Surrogate-model predictions

Formula	Space group	System	Theory	Result
α-Al2O3	R-3c, #167	nearest-neighbor Cl_{i}–Ca_{Al} pair	ML-predicted hybrid DFT (HSE06)	binding energy Eb (energy cost of separating the pair) for Ca_{Al}^{1-} + Cl_{i}^{1+} -> (Ca_{Al}-Cl_{i})^{0} 1.05 eV
zinc-blende ZnS	-	migration of the bismuth interstitial, +3 charge state	ML-estimated DFT (r2SCAN)	migration barrier 1.27 eV
cubic BAs	F-43m, #216	nearest-neighbor Li_{i}–Ba_{B} pair	ML-hybrid DFT (HSE06)	binding energy Eb (energy cost of separating the pair) for Ba_{B}^{1+} + Li_{i}^{1+} -> (Ba_{B}-Li_{i})^{2+} 0.33 eV
Si2N2O	Cmc21	Cl on O's site next to Te on N's site	ML-predicted hybrid DFT (HSE06)	binding energy Eb (energy cost of separating the pair) for Cl_{O}^{1+} + Te_{N}^{1+} -> (Cl_{O}-Te_{N})^{2+} -0.35 eV